Estimates, from a fitted model

Columns: ML-estimated melting point T_m [K]; ML-estimated highest phonon frequency [cm-1]; ML-estimated coefficient of linear thermal expansion [10⁻⁶/K]; ML-estimated mean atomic volume [Å³]; ML-estimated enthalpy of formation [eV/atom]
MgAs2, 1000 310 6.3 23.9 -0.41
TePd₃, 1200 210 14.7 16.49 -0.31
OIn, 1600 500 8.9 17.51 -1.6
CeP₂, 1800 380 11.5 21.4 -1.2
Zn₂Si, 990 260 13.6 17.36 -0.06
Yb57Ru13, 1000 150 20.1 30.2 -0.19
Rh₃Ba, 1500 240 11.5 19.20 -0.14
Cr₂I₄N₉Cl₃, 530 1400 24.0 24.0 -0.09
Ca₀.₅Cd₀.₅F₂, 1400 370 18.3 13.28 -3.3
Cd₂MgAs₂, 1200 220 17.4 22.7 -0.38
RhNbLu₂, 1600 190 10.4 21.2 -0.46
F2Xe0.13Fe0.87, 1200 560 14.2 13.09 -2.4
PCCl, 320 1600 31.5 24.2 0.25
Al₂H₄C₂S₉, 530 2700 20.9 19.39 -0.41
SbPb₂S₂Br₃, 760 280 24.2 28.2 -0.66
Tl₂GeSe₃, 730 280 18.2 29.0 -0.38
Co₅KO₈, 1600 730 12.9 10.76 -1.4
K7NbFe2As6, 1100 340 25.8 29.5 -0.57
Ni2Si3Se8, 1100 520 12.9 21.9 -0.51
Si2Na, 950 480 21.5 21.4 -0.05
NCl₃, 190 1000 36.9 25.0 0.09
La₈Si₁₁, 1700 380 11.8 23.6 -0.77
ordered Sr₀.₈Ca₀.₂O, 2500 380 13.5 16.33 -3.1
Eu2Sr2O5, 2200 540 10.7 15.96 -3.3
InLiAl₄S₈ (space group No. 5), 1300 500 11.4 20.5 -1.3
La26Os8In9 (space group P4/mbm), 1200 170 10.8 30.0 -0.43
Be₁₃Y (space group No. 226), 1900 860 8.7 9.57 -0.18
Zn₆Mn₃Sm₂P₁₃, 1300 400 11.0 17.79 -0.58
ZnTeO₄, 1300 800 7.3 11.24 -1.4
CCe₂Mn₄Si₄Zr, 1700 520 11.9 16.05 -0.64
AgB₀.₇Fe₀.₃F₅ (space group No. 85), 600 980 21.0 13.37 -2.2
Ti2Yb, 1400 230 11.9 22.1 -0.02